Estimates for ideal, clean interfaces

Task: estimate the ML-estimated r2SCAN+rVV10 result for Pnnm CuSe2(101) on Cmcm CaPtO3(011) (remark: this method failed a lab check: work of separation).
Answer: ideal work of separation 1.25 J/m^2

Q: What does ML-estimated r2SCAN+rVV10 give for C2/m NbSb2(10-1) on Pm-3m ScPt3(111)?
A: The ideal work of separation is 2.25 J/m^2.